Learned estimates of DFT results for possibly hypothetical materials:

compound  theory  remark  work per unit area to separate the interface without relaxation [J/m²]
crystalline NiW/HfO₂ gate stack, with 7 interfacial O atoms per nm²  ML-DFT-r2SCAN  a learned potential made the glass  2.53
PdTa/HfO₂ gate stack, with 7 interfacial O atoms per nm²  ML-DFT-r2SCAN  a learned potential made the glass  3.19